Rough figures, taken from calculations and perturbed at random.

The predicted (+5/+3) transition level above the valence band for the Zr-N pair (Zr_In–N_O) in bixbyite In₂O₃ (remark: N_O–Zr_In(+5) may not be converged; N_O–Zr_In(+3) has rearranged away from the named sites), using approximate PBE0, is 1.3 eV.
For the vanadium–vacancy pair moving on the Ta sublattice in bcc Ta, we find the approximate r²SCAN vacancy formation energy (E_vf) to be 3.0 eV.
Note on the W–vacancy pair moving on the Rh sublattice in fcc Rh: solute–vacancy binding energy E_b (E_b > 0 for attraction) with approximate r²SCAN is about -0.08 eV.
The approximate r²SCAN data give the migration barrier for 3D percolation for interstitial Ar (Arᵢ) diffusion in zinc-blende InP (neutral charge state) as 1.2 eV.
According to approximate r²SCAN, the (−1/−3) transition level above the valence band for the Y-Ta pair (Y_Zr–Ta_Hf) in HfZrO₄ (#7, atomically ordered alloy) (remark: some electrons of Ta_Hf–Y_Zr(-3) may be the host's own) equals about 3.88 eV.
For Co migration by the vacancy mechanism in W (Im-3m, bcc, on W's site, paired with a vacancy of W), the solute–vacancy binding energy E_b (E_b > 0 for attraction) expected from approximate r²SCAN is 0.22 eV.
Using approximate HSE06, we find that the association energy (> 0 is attractive) for neutral defects for Te on P's site next to Zn on Ga's site in zinc-blende GaP (F-43m) is about 3.1 eV.
